Properties predicted by machine learning for possibly hypothetical materials (not calculations)

crystal  symmetry  method  result
CaNiAgSi  P4/nmm  ML-r²SCAN  plasma frequency 5.01 eV
Ba7SrGa12Sn4  Pmm2  ML-r²SCAN  plasma frequency 2.31 eV
NbP  Pnma  ML-r²SCAN  plasma energy in r2SCAN 3.04 eV
Zr2Ni21Si6  Fm-3m  ML-r²SCAN  plasma frequency 2.44 eV
Tc8NiPd  Amm2  ML-r²SCAN  plasma frequency 4.78 eV
CaLaNi2Al4  Amm2  ML-r²SCAN  plasma frequency 3.65 eV
SrRh2Zn3  Cmcm  ML-r²SCAN  plasma frequency 3.28 eV
HoMn2In  Immm  ML-r²SCAN  plasma frequency 2.54 eV
Ca8TbZn12Co3  P222_1  ML-r²SCAN  plasma frequency 2.36 eV
Mg27In6Sn3P3Rh  P-3m1  ML-r²SCAN  plasma frequency 3.25 eV
LaBi4Ir2Pt2  Pm  ML-r2SCAN+rVV10  plasma frequency 3.27 eV
LaYRhPt  Amm2  ML-r²SCAN  plasma frequency 4.22 eV
ZnGa2Ir9  P2_1/m  ML-r²SCAN  plasma frequency 3.80 eV
BiRhRuO6  C2  ML-r2SCAN+rVV10  plasma frequency 0.99 eV
Zr4Fe10BPd2Au2  C2  ML-r²SCAN  plasma frequency 2.37 eV
Ba2La9YPd6  C2/m  ML-r²SCAN  plasma frequency 1.97 eV
Ca2Pr3Al9  C2/c  ML-r²SCAN  plasma frequency 2.39 eV
Fe9Zn2Ge  P4/mmm  ML-r²SCAN  plasma frequency 4.78 eV
Ti5Sn2C3  R-3m  ML-r²SCAN  plasma frequency 4.04 eV
Ti4Al2CO  P-3m1  ML-r²SCAN  plasma frequency 3.09 eV
Ti13InPd4Se8S14  P-6m2  ML-r²SCAN  plasma frequency 1.55 eV
LaFeZr2N4  Cmcm  ML-r²SCAN  plasma frequency 1.77 eV
VPd7  I4/mmm  ML-r²SCAN  plasma energy in r2SCAN 3.88 eV
RaSc2Os  R-3m  ML-r²SCAN  plasma frequency 2.52 eV